Estimated by a model fitted to DFT

Within ML-HSE06, Al on Si's site next to F on C's site in 4H-SiC [P63mc] (remark: shallow levels aren't counted) is found to have a (0/+2) charge transition level above the VBM of 1.56 eV.